Estimates, from a fitted model

# ML-estimated effective electron mass [m0]; ML-estimated mean atomic volume [Å³]; ML-estimated modulus of rigidity [GPa]
MnI 1.7 29 11.1
Tl₃SbTe₃ 0.25 33 6.6
Si₀.₈Sn₀.₂ 0.33 22 51
CsCl₀.₅Br₀.₅ 0.45 38 8.9
CGe 0.38 11.9 164
Ga₅CuS₈ (space group Fd3̄m) 0.28 19.0 35.5